monolayer MoS2 on W(111) was studied in ML-r²SCAN+rVV10, where its unrelaxed W_sep equals 2.2 J m-2.